Estimated by a model fitted to DFT

{"compound": "film of CdCN2(01-12) [R-3m] on GeTe(11-20) [R3m]", "method": "surrogate r²SCAN+rVV10", "work of separation W_sep [J m⁻²]": 0.43}
{"compound": "film of TiAl3(001) [I4/mmm] on PtIn2(110) [Fm-3m]", "method": "surrogate r²SCAN+rVV10", "work of separation W_sep [J m⁻²]": 2.55}
{"compound": "I-42d AgGaSe2(110) on I-42d MgGeAs2(110)", "method": "surrogate r²SCAN+rVV10", "work of separation W_sep [J m⁻²]": 1.16}
{"compound": "film of Cu(111) [Fm-3m] on Os(10-11) [P63/mmc]", "method": "surrogate r²SCAN+rVV10", "work of separation W_sep [J m⁻²]": 4.54}
{"compound": "interface between Ca(001) and Sn-terminated Ti2SnC(0001) (211 MAX type)", "method": "surrogate r²SCAN+rVV10", "remark": "this method has passed no lab check, and failed one on pairs that react", "work of separation W_sep [J m⁻²]": 2.17}
{"compound": "film of Ta5Ge3(110) [I4/mcm] on CoF2(101) [P42/mnm]", "method": "surrogate r²SCAN+rVV10", "remark": "this method failed a lab check: work of separation", "work of separation W_sep [J m⁻²]": 2.11}
{"compound": "Pm-3m TbZn(100) on P63mc MoN(10-10)", "method": "surrogate r²SCAN+rVV10", "work of separation W_sep [J m⁻²]": 3.72}
{"compound": "film of MoP(10-10) [P-6m2] on NaYS2(0001) [R-3m]", "method": "surrogate r²SCAN+rVV10", "remark": "this method failed a lab check: work of separation", "work of separation W_sep [J m⁻²]": 0.39}
{"compound": "C2/m TaSb2(20-1) on Fm-3m NdTe(100)", "method": "surrogate r²SCAN+rVV10", "work of separation W_sep [J m⁻²]": 1.17}
{"compound": "Pd(111) on W2C(111) (ζ-Fe2N structure)", "method": "surrogate r²SCAN+rVV10", "remark": "this method has passed no lab check, and failed one on pairs that react", "work of separation W_sep [J m⁻²]": 4.03}
{"compound": "film of Cu(110) [Fm-3m] on TbN(100) [Fm-3m]", "method": "surrogate r²SCAN+rVV10", "remark": "this method failed a lab check: work of separation", "work of separation W_sep [J m⁻²]": 1.79}
{"compound": "film of FeNi(101) [P4/mmm] on CuGaS2(101) [I-42d]", "method": "surrogate r²SCAN+rVV10", "remark": "this method failed a lab check: work of separation", "work of separation W_sep [J m⁻²]": 1.95}
{"compound": "Rh(001) on VC(110) (rock salt structure)", "method": "surrogate r²SCAN+rVV10", "remark": "this method has passed no lab check, and failed one on pairs that react", "work of separation W_sep [J m⁻²]": 5.25}
{"compound": "film of Al(110) [Fm-3m] on SrCl2(111) [Fm-3m]", "method": "surrogate r²SCAN+rVV10", "remark": "this method failed a lab check: work of separation", "work of separation W_sep [J m⁻²]": 0.25}
{"compound": "film of Ag(110) [Fm-3m] on Rb2TeCl6(110) [Fm-3m]", "method": "surrogate r²SCAN+rVV10", "remark": "this method failed a lab check: work of separation", "work of separation W_sep [J m⁻²]": 0.36}
{"compound": "Pbam Y4C5(100) on Fm-3m Ni(111)", "method": "surrogate r²SCAN+rVV10", "work of separation W_sep [J m⁻²]": 2.31}